Machine-learning estimates, not calculations

1. zircon-type ZrSiO4, Cd_Si-Co_i complex: ML-predicted HSE06 (remark: shallow levels aren't counted) position of the 0/-1 level above the VBM 3.8 eV
2. 3C-SiC (F-43m), complex of Ge in place of one Si atom and a missing Si atom: estimated HSE06 (remark: shallow levels aren't counted) transition level above valence band (0/-1) 1.42 eV
3. c-In2O3, Be at an In site paired with C at an O site: ML-estimated HSE06 (remark: shallow levels aren't counted) transition level above valence band (+5/+3) 1.94 eV
4. monoclinic Ga2O3, Y substituting for Ga directly beside the Be_i defect: ML-predicted HSE06 (remark: shallow levels aren't counted) thermodynamic charge transition level (+2/0) from the valence band 4.02 eV
5. polar orthorhombic HfO2, nearest-neighbor pair of an iron atom at an interstitial site and magnesium on the hafnium site: estimated HSE06 (remark: shallow levels aren't counted) transition level above valence band (+1/0) 2.5 eV
6. monoclinic ZrO2 (P21/c), Cd on Zr's site next to P on Zr's site: ML-HSE06 (remark: shallow levels aren't counted) ε(+1/0) referenced to the valence band edge 1.12 eV
7. wurtzite GaN (P63mc), Mo_Ga-N_i complex: estimated HSE06 (remark: shallow levels aren't counted) +1/0 ionization level above the VBM 2.13 eV
8. Hf0.5Zr0.5O2 in hafnia's polar orthorhombic form, with Hf and Zr in alternate (001) planes, Br on O's site next to Y on Zr's site: ML-estimated HSE06 (remark: shallow levels aren't counted) transition level for 0/-2 relative to the VBM 5.1 eV